Values estimated by a neural network for known or invented materials:

compound; symmetry; system; functional; remark; result
Al0.625Ga0.375As0.875P0.125/Si1−xSnx (x = 0.125) heterojunction, strained to Ge0.9Sn0.1 (001); -; -; ML-HSE06 + spin-orbit coupling; this method failed a lab check; conduction band lineup (second layer measured from the first layer) -0.6 eV
Ba2LuBiO6; P21/c; -; ML-r²SCAN; -; r2SCAN-BTE orientationally averaged lattice thermal conductivity at room temperature in the isotopically pure limit 2.4 W/m·K
orthorhombic BiTaO4(010)/4H SiC(10-10) interface; -; -; ML-r2SCAN+rVV10; this method failed a lab check; work of separation per unit area 2.0 J m⁻²
GeLu5Pb3; Cmc21, orthorhombic; -; ML-r²SCAN; -; shear modulus of elasticity 40 GPa
F6NaRb2Sb(1 1 4) surface; I4/m, tetragonal; -; ML-r2SCAN+rVV10; -; surface energy σ 0.3 J m⁻²
non-crystalline ZrAlTiOx (Zr:Al:Ti = 47:30:23); -; -; ML-r2SCAN+rVV10; a learned potential made the glass; Young's modulus E 140 GPa
non-crystalline AlSrSiOx (Al:Sr:Si = 75:22:3); -; -; ML-HSE; a learned potential made the glass; estimated E_gap (incl. tail states) 5.1 eV
non-crystalline GaInZnSnOx (Ga:In:Zn:Sn = 64:15:15:6); -; -; ML-r²SCAN; a learned potential made the glass; static dielectric constant 13
non-crystalline Si-Ta-Al-O-N (cation ratio Si:Ta:Al = 69:27:4, N/(N+O) = 0.31); -; -; ML-r²SCAN; a learned potential made the glass; formation energy per atom (ΔE_f) -2.2 eV atom⁻¹
BiGeTe2; C2/m; -; ML-r2SCAN+rVV10; -; bulk modulus B_0 35 GPa
Ag2CdSnS4; I-42m; In on Cd's site; ML-HSE; further charges may be stable; donor level (0/1+) above E_v 1.3 eV
Ca2Y3Zn; P4/mmm, tetragonal; -; ML-r²SCAN; -; estimated energy band gap 0.0 eV